Surrogate-model predictions for known or invented materials (not first-principles results):

Calculations on Er4Ag3Sn8Au [P4/nmm] with ML-r2SCAN yield a bulk modulus of 75 GPa. With ML-r2SCAN, we obtain for VRu5 [C2/m] a bulk modulus of 307 GPa. With ML-r2SCAN, we obtain for tetragonal V₂Zn₄GaGeSb₂ [I4/mmm, #139] a bulk modulus of 89 GPa. Calculations on triclinic Sr₂SiO₄ [P1̄, #2] with ML-r2SCAN yield a bulk modulus of 84 GPa. Calculations on rhombohedral Y-Ni-Co compound Y₂NiCo₃ [R3̄m, #166] with ML-r2SCAN yield a bulk modulus of 113 GPa. With ML-r2SCAN, we obtain for trigonal Sc-Mn-Al-Au compound Sc₃Mn₅Al₃Au [P3m1, #156] a bulk modulus of 83 GPa. Calculations on tetragonal Y-Nb-Au-Ga compound Y₂NbAu₃Ga₄ [P4̄m2, #115] with ML-r2SCAN yield a bulk modulus of 112 GPa. With ML-r2SCAN, we obtain for orthorhombic Th-Zr-Pd compound ThZr₂Pd [Cmcm, #63] a bulk modulus of 90 GPa. With ML-r2SCAN, we obtain for monoclinic lanthanum magnesium phosphide La₆Mg₂₃P [Pm, #6] a bulk modulus of 39 GPa. Calculations on Y2Rh2Zn [C2/c] with ML-r2SCAN yield a bulk modulus of 103 GPa. With ML-r2SCAN+rVV10, we obtain for monoclinic CuAsSe₄ [C2/m, #12] a bulk modulus of 40 GPa. With ML-r2SCAN, we obtain for monoclinic Cs₇Dy₇TaCo₁₄Ni₇ [C2/m, #12] a bulk modulus of 26 GPa. With ML-r2SCAN, we obtain for cubic Y-Hf-Al compound YHfAl₄ [F4̄3m, #216] a bulk modulus of 105 GPa. Calculations on monoclinic K₂Fe(SeTe₄)₂·6H₂O [P2₁/c, #14] with ML-r2SCAN+U yield a bulk modulus of 20 GPa. With ML-r2SCAN, we obtain for orthorhombic Li-Mg-Zn-Ag compound Li₃Mg₈Zn₄Ag [Imm2, #44] a bulk modulus of 47 GPa. With ML-r2SCAN+rVV10, we obtain for triclinic K₄SiO₄ [P1̄, #2] a bulk modulus of 43 GPa. With ML-r2SCAN, we obtain for MgAg6Al2 [P4/mmm] a bulk modulus of 93 GPa. With ML-r2SCAN, we obtain for orthorhombic Y-Nb-Al compound Y₃Nb₅Al₁₉ [Cmcm, #63] a bulk modulus of 113 GPa. Calculations on monoclinic cesium scandium telluride CsSc₉Te₁₂ [Cm, #8] with ML-r2SCAN+rVV10 yield a bulk modulus of 33 GPa. Calculations on Sc7Ta7W2C15 [P63/mmc] with ML-r2SCAN yield a bulk modulus of 259 GPa. With ML-r2SCAN, we obtain for tetragonal La-Zn-Ni-Pt compound La₁₀Zn₇Ni₂Pt [P4/mmm, #123] a bulk modulus of 54 GPa. With ML-r2SCAN, we obtain for orthorhombic Tb-Pt-Zn compound Tb₄Pt₃Zn [Pmm2, #25] a bulk modulus of 97 GPa. With ML-r2SCAN, we obtain for monoclinic La-Au-Fe compound La₂Au₂Fe₃ [C2/m, #12] a bulk modulus of 81 GPa. Calculations on hexagonal Ti-Ni-Ga compound Ti₂NiGa [P6₃/mmc, #194] with ML-r2SCAN yield a bulk modulus of 141 GPa.